- ZnGa2O4 (space group R-3, No. 148), T = 300 K: ML-r²SCAN lattice thermal conductivity κl in the absence of isotopic disorder 7.6 W/m-K
- NbTcO4 (space group Pmma, No. 51), temperature: 300: ML-r²SCAN+rVV10 isotope-pure κph at room temperature, averaged over directions (BTE, r2SCAN) 30.9 W/m-K
- SnIrF6 (space group P3c1, No. 158), T = 300 K: ML-r²SCAN lattice thermal conductivity κl in the absence of isotopic disorder 1.40 W/m-K
- Na2ThMoO6 (space group Pna2_1, No. 33), T = 300 K: ML-r²SCAN lattice thermal conductivity κl in the absence of isotopic disorder 1.40 W/m-K
- Y4Si3O12 (space group I-42d, No. 122), temperature: 300: ML-r²SCAN isotope-pure κph at room temperature, averaged over directions (BTE, r2SCAN) 3.6 W/m-K
- CaMg3Co2Sn2S8 (space group P2/m, No. 10), T = 300 K: ML-r²SCAN+rVV10 lattice thermal conductivity κl in the absence of isotopic disorder 1.90 W/m-K
- CoCrO4 (space group P622, No. 177), T = 300 K: ML-r²SCAN lattice thermal conductivity κl in the absence of isotopic disorder 4.6 W/m-K
- Hg2MoS5 (space group C2/c): ML-r²SCAN isotope-pure κph at room temperature, averaged over directions (BTE, r2SCAN) 0.69 W/m-K